These calculated values have been blurred a little, so none is exact

1. monoclinic hafnium oxide, Si dopant on a Hf site complexed with a Si dopant on a Hf site (Si(Hf)–Si(Hf)): approximate HSE06 E_bind (positive = bound) for (Si(Hf)-Si(Hf))⁻² from Si(Hf)⁻¹ + Si(Hf)⁻¹ 0.37 eV